Output of a DFT surrogate for known or invented materials

- amorphous Hf46Fe29Ti25 oxide: ML-r2SCAN+rVV10 (remark: a learned potential made the glass) formation energy -3.23 eV per atom
- glassy ZrSiO$_{x}$N$_{y}$ (Zr:Si = 58:42, O:N = 45:55): ML-r2SCAN+rVV10 (remark: a learned potential made the glass) formation energy -2.25 eV per atom